Estimated by a model fitted to DFT

Compound  System  Method  Diffusion barrier [eV]
HfO2  interstitial Pd atoms, q = 0, monoclinic  surrogate r2SCAN  2.34